Machine-learning estimates, not calculations

formula; system; theory; migration barrier [eV]
tetragonal ZrO2; diffusion of Zr-site Si via Zr vacancies, net charge -4; ML-predicted r²SCAN; 2.72